Note: every value here is a machine-learned estimate of the named method's result; none was calculated or measured. Some random noise has been added.

For reference, the ML-predicted DFT (r2SCAN) solute segregation energy (energy with the dopant at its preferred interface site less that with it in the semiconductor) for Se substituting for Si at the junction of BaGe and Si(111) (remark: an idealized interface) is -2.4 eV.
Method: ML-predicted hybrid DFT (HSE06); property: binding energy (separated minus paired, all defects neutral); structure: single-layer WSe2 in which a vacant Se site has captured a single vanadium adatom; value: 2.26 eV.
Question: For a defect pair of Nb on the La site and an O monovacancy in rhombohedral lanthanum aluminate (#167), what is the pairing energy (neutral pair from neutral constituents, isolated defects minus complex) in ML-predicted hybrid DFT (HSE06)? Answer: about 0.9 eV.
The value we adopt for the ML-predicted hybrid DFT (HSE06) E_bind (neutral defects, positive means attraction) of a Li–Zn defect pair (Li(Ge)–Zn(i)) in diamond-cubic germanium is about 1.9 eV.
In ML-predicted hybrid DFT (HSE06), the association energy for neutral pair from neutral constituents (energy released on pairing) associated with interstitial Li adjacent to substitutional Al in diamond-cubic Ge is 1.25 eV.
The ML-predicted hybrid DFT (HSE06) number for the complex binding energy (positive = bound) for neutral defects of the Pt-Ti pair (Pt_i–Ti_i) in 3C-gallium monophosphide is 1.40 eV.
Our ML-predicted DFT (r2SCAN) estimate of the segregation energy per atom (most stable interface position minus a position inside the semiconductor) for Te on the Si sublattice at the boundary between Si(111) and a film of LaB6 (relaxed from COD 2104747) (remark: an idealized interface) is -1.7 eV.
Using ML-predicted hybrid DFT (HSE06), we find that the binding energy for a pair of adjacent defects in single-layer MoTe2 comprising the Zn adatom and an added Co atom on top of the layer (remark: all defects neutral) is about 2.2 eV.
This section concerns the Ni-Ca pair (Ni$_{\mathrm{i}}$–Ca$_{\mathrm{Si}}$) in zinc-blende Si$_{0.5}$Ge$_{0.5}$ (alloy in an ordered configuration), whose pairing energy (energy released on pairing) for neutral pair from neutral constituents in ML-predicted hybrid DFT (HSE06) is 2.0 eV.
Method: ML-predicted DFT (r2SCAN); property: bulk-to-interface segregation energy; structure: the Al_Si substitutional defect at the interface of Na on Si(100) (remark: an idealized interface); value: -0.93 eV.
The predicted segregation energy (energy change on moving the dopant from inside the semiconductor to its most stable interface site) for the W interstitial at the interface of a-Ti0.8Si0.2O2 on SiGe(100) (remark: an idealized interface; a learned potential made the glass), using ML-predicted DFT (r2SCAN), is -1.08 eV.
Modelling Cr(110) on HfO2(111) (baddeleyite structure) with C impurities at 2.1e14 cm⁻² where the two meet (remark: not checked against measurements) with ML-predicted DFT (r2SCAN), one finds that the relaxed separation work is 1.8 J m⁻².
